# Machine-learning estimates for real and hypothetical materials (not first-principles results)

[ML-r2SCAN+rVV10] trigonal Ta3Te4S2 (10-13) surface (space group No. 156): E_surf = 0.38 J/m2
[ML-DFT-r2SCAN] Lu3TaBi2O10 (space group F-43m): bulk modulus = 135 GPa
[ML-DFT-r2SCAN] Zn2Ge3O8 (space group Cmc21): total (electronic + ionic) dielectric constant = 11.7
[ML-r2SCAN+rVV10] TaSi2(11−21)/Rh(111) interface (remark: this method failed a lab check): ideal work of separation = 5.09 J/m2